Estimates for ideal, clean interfaces

crystal; method; remark; interfacial work of separation [J/m2]
Hf(10-10) [P63/mmc] on top of LuPO4(110) [I41/amd]; ML-estimated r2SCAN+rVV10; this method failed a lab check: work of separation; 1.38
Al(100) [Fm-3m] on top of CaF2(111) [Fm-3m]; ML-estimated r2SCAN+rVV10; this method failed a lab check: work of separation; 0.32
Nb5Se4(100) [I4/m] on top of NbP(101) [I41md]; ML-estimated r2SCAN+rVV10; -; 1.86
Ag2ZnSiO4(010) [Pc] on top of InGaN2(010) [Pmc21] [wurtzite (10-10)]; ML-estimated r2SCAN+rVV10; -; 2.41
PtGe2(110) [Pnnm] on top of NaF(100) [Fm-3m]; ML-estimated r2SCAN+rVV10; this method failed a lab check: work of separation; 0.2
SrPd5(10-10) [P6/mmm] on top of SnSe(010) [Cmcm]; ML-estimated r2SCAN+rVV10; this method failed a lab check: work of separation; 1.82
Pd3Sn(100) [Pm-3m] on top of CaZn2P2(10-11) [P-3m1]; ML-estimated r2SCAN+rVV10; this method failed a lab check: work of separation; 2
Ti(10-11) [P63/mmc] on top of SiS2(100) [Ibam]; ML-estimated r2SCAN+rVV10; this method failed a lab check: work of separation; 2.23